Rough figures, taken from calculations and perturbed at random

When Ga on Sn's site next to a vacancy of O in alpha-SnO (P4/nmm) is calculated with approximate HSE06 hybrid DFT, the transition level above valence band (+1/-1) is 0.23 eV.
When a complex of a substitutional Sn impurity at the Ge site and F in an interstitial position in zincblende SiGe (ordered alloy phase) is calculated with approximate HSE06 hybrid DFT, the transition level above valence band (+1/-1) is -0.07 eV.